Compound & Space group & Case & Functional & Remark & Result \\
\hline
CuTe$_3$Pd$_2$O & C2 & - & ML-r2SCAN+rVV10 & - & heat of formation -0.39 eV atom⁻¹ \\
SrCuSeF & P4/nmm & H in an interstitial position & ML-r2SCAN with HSE06 band edges & further charges may be stable & (0/-) defect level above the top of the valence band 1.26 eV \\
GaAs0.375Sb0.625/Al0.375Ga0.625As0.0625Sb0.9375 on Al0.8125Ga0.1875Sb(001) & - & - & ML-HSE06+SOC & this method failed a lab check & valence-band edge of GaAs$_{0.375}$Sb$_{0.625}$ above that of Al$_{0.375}$Ga$_{0.625}$As$_{0.0625}$Sb$_{0.9375}$ 0.16 eV \\
gold (Au) & - & Sc in dilute solid solution & ML-r2SCAN & - & solution energy relative to the elemental solute -2.52 eV \\
Nb4Fe6Ge3WO27 & Imm2 & - & ML-HSE06 & - & predicted E$_{gap}$ 1.18 eV \\
Ag$_2$MgGeSe$_2$S$_2$ & C2 & - & ML-r2SCAN & - & electron effective mass m* 0.187 m_0 \\
Na3MgZnGa3Se8 & P1 & (010) surface & ML-r2SCAN & - & ionization energy 5.74 eV \\
RuZn on top of a-HfSiO$_4$, interfacial oxygen 7 nm⁻² & - & - & ML-r2SCAN & a learned potential made the glass & work per unit area to separate the interface without relaxation 1.82 J m-2 \\